{"formula": "AgCu2PSe4", "sg": "I-42m", "case": "selenium-site iodine", "xc": "ML-hybrid DFT (HSE06)", "remark": "further charges may be stable", "transition level above valence band (0/-1) [eV]": 0.79}
{"formula": "MgGeO3", "sg": "C2/c", "case": "germanium-site zirconium", "xc": "ML-DD-RSH-CAM", "remark": "further charges may be stable", "transition level above valence band (0/-1) [eV]": 6.41}
{"formula": "SrLaAgS3", "sg": "Cmcm", "case": "Sr vacancy", "xc": "ML-r2SCAN+rVV10 with HSE06 band edges", "remark": "further charges may be stable", "transition level above valence band (0/-1) [eV]": 0.44}
{"formula": "Ba35MgO36", "sg": "P3m1", "case": "native oxygen interstitial", "xc": "ML-r2SCAN with HSE06 band edges", "remark": "further charges may be stable", "transition level above valence band (0/-1) [eV]": 1.72}
{"formula": "SrS3", "sg": "P-421m", "case": "N on S's site", "xc": "ML-hybrid DFT (HSE06)", "remark": "further charges may be stable", "transition level above valence band (0/-1) [eV]": 1.67}
{"formula": "Ta2Ni3O8", "sg": "Pbam", "case": "N on O's site", "xc": "ML-r2SCAN with HSE06 band edges", "remark": "further charges may be stable", "transition level above valence band (0/-1) [eV]": 1.41}
{"formula": "In2GeSe", "sg": "I-42d", "case": "selenium-site nitrogen", "xc": "ML-hybrid DFT (HSE06)", "remark": "further charges may be stable", "transition level above valence band (0/-1) [eV]": 0.03}
{"formula": "BaFe2O4", "sg": "Cmcm", "case": "barium-site cesium", "xc": "ML-r2SCAN with HSE06 band edges", "remark": "further charges may be stable", "transition level above valence band (0/-1) [eV]": 0.82}
{"formula": "CuAlSe2", "sg": "I-42d", "case": "selenium-on-aluminum antisite defect", "xc": "ML-r2SCAN with HSE06 band edges", "remark": "further charges may be stable", "transition level above valence band (0/-1) [eV]": 1.07}
{"formula": "BaMn3S4", "sg": "P2/c", "case": "sulfur monovacancy", "xc": "ML-hybrid DFT (HSE06)", "remark": "further charges may be stable", "transition level above valence band (0/-1) [eV]": 2.50}
{"formula": "K2ZnGa2NiF12", "sg": "Imma", "case": "fluorine monovacancy", "xc": "ML-r2SCAN with HSE06 band edges", "remark": "further charges may be stable", "transition level above valence band (0/-1) [eV]": 4.77}
{"formula": "BaIn2Se4", "sg": "Fddd", "case": "indium-site scandium", "xc": "ML-hybrid DFT (HSE06)", "remark": "further charges may be stable", "transition level above valence band (0/-1) [eV]": 2.80}
{"formula": "Zn2TaN3", "sg": "Cmc21", "case": "Li on Zn's site", "xc": "ML-hybrid DFT (HSE06)", "remark": "further charges may be stable", "transition level above valence band (0/-1) [eV]": 0.26}
{"formula": "Ba5Sb4", "sg": "Cmce", "case": "antimony-site germanium", "xc": "ML-r2SCAN+rVV10 with HSE06 band edges", "remark": "further charges may be stable", "transition level above valence band (0/-1) [eV]": 0.13}
{"formula": "C6H8N10O10", "sg": "P-1", "case": "hydrogen-site gold", "xc": "ML-hybrid DFT (HSE06)", "remark": "further charges may be stable", "transition level above valence band (0/-1) [eV]": 2.74}
{"formula": "InNbO4", "sg": "C2/c", "case": "niobium-site chromium", "xc": "ML-r2SCAN with HSE06 band edges", "remark": "further charges may be stable", "transition level above valence band (0/-1) [eV]": 2.60}
{"formula": "Mg3P2", "sg": "Ia-3", "case": "P vacancy", "xc": "ML-DD-RSH-CAM", "remark": "further charges may be stable", "transition level above valence band (0/-1) [eV]": 2.52}
{"formula": "Cu2ZnSiS4", "sg": "Pmn21", "case": "Si on Zn's site", "xc": "ML-hybrid DFT (HSE06)", "remark": "further charges may be stable", "transition level above valence band (0/-1) [eV]": 2.20}
{"formula": "Cu2CdGeSe4", "sg": "Fdd2", "case": "copper-site magnesium", "xc": "ML-r2SCAN with HSE06 band edges", "remark": "further charges may be stable", "transition level above valence band (0/-1) [eV]": 1.05}
{"formula": "In7AlSb8", "sg": "F-43m", "case": "aluminum-on-antimony antisite defect", "xc": "ML-r2SCAN+rVV10 with HSE06 band edges", "remark": "further charges may be stable", "transition level above valence band (0/-1) [eV]": 0.11}
{"formula": "MgCdGe2P4", "sg": "I-4", "case": "phosphorus monovacancy", "xc": "ML-hybrid DFT (HSE06)", "remark": "further charges may be stable", "transition level above valence band (0/-1) [eV]": 0.91}
{"formula": "LuScAg2Te2Se2", "sg": "P2/c", "case": "silver monovacancy", "xc": "ML-r2SCAN with HSE06 band edges", "remark": "further charges may be stable", "transition level above valence band (0/-1) [eV]": 0.00}
{"formula": "Na2MnAlGeS6", "sg": "Cc", "case": "manganese-site tantalum", "xc": "ML-r2SCAN with HSE06 band edges", "remark": "further charges may be stable", "transition level above valence band (0/-1) [eV]": 1.90}
{"formula": "Zn3TeS2", "sg": "Fdd2", "case": "tellurium-site phosphorus", "xc": "ML-hybrid DFT (HSE06)", "remark": "further charges may be stable", "transition level above valence band (0/-1) [eV]": 0.29}